{"compound": "CaKAs", "space_group": "P63/mmc", "method": "ML-r²SCAN+rVV10", "αV/3 at room temperature [10⁻⁶/K]": 20.9}
{"compound": "RbMg3TaO6", "space_group": "R-3c", "method": "ML-r²SCAN, quasi-harmonic to first order", "αV/3 at room temperature (r2SCAN) [10⁻⁶/K]": 12.0}
{"compound": "hexagonal LiSmSi", "space_group": "P-62m, hexagonal", "method": "ML-r2SCAN meta-GGA", "αV/3 at room temperature [10⁻⁶/K]": 13.0}
{"compound": "tetragonal PuNp4Zn2S14", "space_group": "I41/amd, tetragonal", "method": "ML-r²SCAN+rVV10, quasi-harmonic to first order", "αV/3 at room temperature (r2SCAN) [10⁻⁶/K]": 8.5}
{"compound": "orthorhombic Li2Zn6Ga2Ge3As14", "space_group": "Pnma, orthorhombic", "method": "ML-r²SCAN, quasi-harmonic to first order", "αV/3 at room temperature (r2SCAN) [10⁻⁶/K]": 11.0}
{"compound": "cubic Fe5Cu3", "space_group": "Im-3m, cubic", "method": "ML-r²SCAN, quasi-harmonic to first order", "αV/3 at room temperature (r2SCAN) [10⁻⁶/K]": 13.1}
{"compound": "monoclinic Y4SiTe4", "space_group": "C2/m, monoclinic", "method": "ML-r²SCAN+rVV10, quasi-harmonic to first order", "αV/3 at room temperature (r2SCAN) [10⁻⁶/K]": 11.1}
{"compound": "orthorhombic BaTi3Ga5", "space_group": "Cmcm, orthorhombic", "method": "ML-r²SCAN, quasi-harmonic to first order", "αV/3 at room temperature (r2SCAN) [10⁻⁶/K]": 12.9}
{"compound": "monoclinic ErGaO3", "space_group": "P21, monoclinic", "method": "ML-r2SCAN meta-GGA", "αV/3 at room temperature [10⁻⁶/K]": 5.7}
{"compound": "cubic WSi", "space_group": "P213, cubic", "method": "ML-r2SCAN meta-GGA", "αV/3 at room temperature [10⁻⁶/K]": 5.5}
{"compound": "hexagonal ordered Zr1.6Ti2.4Ga3", "space_group": "P6/mmm, hexagonal", "method": "ML-r²SCAN, quasi-harmonic to first order", "αV/3 at room temperature (r2SCAN) [10⁻⁶/K]": 9.2}
{"compound": "rhombohedral ordered SnTe0.5S1.5Pd3", "space_group": "R3m, rhombohedral", "method": "ML-r²SCAN, quasi-harmonic to first order", "αV/3 at room temperature (r2SCAN) [10⁻⁶/K]": 13.2}
{"compound": "rhombohedral Ti5TaN4", "space_group": "R-3m, rhombohedral", "method": "ML-r²SCAN, quasi-harmonic to first order", "αV/3 at room temperature (r2SCAN) [10⁻⁶/K]": 6.6}
{"compound": "trigonal LaCrWO6", "space_group": "P-31c, trigonal", "method": "ML-r²SCAN, quasi-harmonic to first order", "αV/3 at room temperature (r2SCAN) [10⁻⁶/K]": 4.5}
{"compound": "tetragonal Hf2MnAg", "space_group": "P4/mmm, tetragonal", "method": "ML-r²SCAN, quasi-harmonic to first order", "αV/3 at room temperature (r2SCAN) [10⁻⁶/K]": 10.1}
{"compound": "orthorhombic InGe", "space_group": "Cmcm, orthorhombic", "method": "ML-r2SCAN meta-GGA", "αV/3 at room temperature [10⁻⁶/K]": 18.5}
{"compound": "orthorhombic YAlN2", "space_group": "Pna21, orthorhombic", "method": "ML-r2SCAN meta-GGA", "αV/3 at room temperature [10⁻⁶/K]": 4.3}
{"compound": "cubic EuVCrSn", "space_group": "F-43m, cubic", "method": "ML-r²SCAN, quasi-harmonic to first order", "αV/3 at room temperature (r2SCAN) [10⁻⁶/K]": 14.5}
{"compound": "trigonal BaCaV2SnCl10", "space_group": "P-3m1, trigonal", "method": "ML-r²SCAN+rVV10, quasi-harmonic to first order", "αV/3 at room temperature (r2SCAN) [10⁻⁶/K]": 22.0}
{"compound": "monoclinic HfNi3Ge2", "space_group": "C2/m, monoclinic", "method": "ML-r²SCAN, quasi-harmonic to first order", "αV/3 at room temperature (r2SCAN) [10⁻⁶/K]": 10.4}
{"compound": "tetragonal Y4ZnAl", "space_group": "P4/mmm, tetragonal", "method": "ML-r2SCAN meta-GGA", "αV/3 at room temperature [10⁻⁶/K]": 11.2}
{"compound": "tetragonal Nb2CuBe", "space_group": "P4/nmm, tetragonal", "method": "ML-r²SCAN, quasi-harmonic to first order", "αV/3 at room temperature (r2SCAN) [10⁻⁶/K]": 8.8}
{"compound": "Ba2Sr2Y2Nb3BiO16", "space_group": "P21", "method": "ML-r2SCAN meta-GGA", "αV/3 at room temperature [10⁻⁶/K]": 8.9}
{"compound": "cubic ScAg2W", "space_group": "Fd-3m, cubic", "method": "ML-r2SCAN meta-GGA", "αV/3 at room temperature [10⁻⁶/K]": 12.0}
{"compound": "hexagonal TiCrB4", "space_group": "P6/mmm, hexagonal", "method": "ML-r²SCAN, quasi-harmonic to first order", "αV/3 at room temperature (r2SCAN) [10⁻⁶/K]": 5.9}
{"compound": "orthorhombic TaGeBi", "space_group": "Cmcm, orthorhombic", "method": "ML-r²SCAN+rVV10, quasi-harmonic to first order", "αV/3 at room temperature (r2SCAN) [10⁻⁶/K]": 10.9}
{"compound": "hexagonal InMo4N6", "space_group": "P6/mmm, hexagonal", "method": "ML-r²SCAN, quasi-harmonic to first order", "αV/3 at room temperature (r2SCAN) [10⁻⁶/K]": 7.1}
{"compound": "rhombohedral Ba3Al4O9", "space_group": "R-3, rhombohedral", "method": "ML-r2SCAN meta-GGA", "αV/3 at room temperature [10⁻⁶/K]": 6.9}
{"compound": "rhombohedral Sr2Mn5Ni5P6", "space_group": "R3, rhombohedral", "method": "ML-r²SCAN+rVV10, quasi-harmonic to first order", "αV/3 at room temperature (r2SCAN) [10⁻⁶/K]": 13.5}
{"compound": "orthorhombic ErIrSn2", "space_group": "Immm, orthorhombic", "method": "ML-r²SCAN, quasi-harmonic to first order", "αV/3 at room temperature (r2SCAN) [10⁻⁶/K]": 9.9}
{"compound": "Cu4Si23", "space_group": "Pm-3n", "method": "ML-r²SCAN, quasi-harmonic to first order", "αV/3 at room temperature (r2SCAN) [10⁻⁶/K]": 6.5}
{"compound": "tetragonal Hf9AlSi15Ni2B2", "space_group": "P-42m, tetragonal", "method": "ML-r2SCAN meta-GGA", "αV/3 at room temperature [10⁻⁶/K]": 8.5}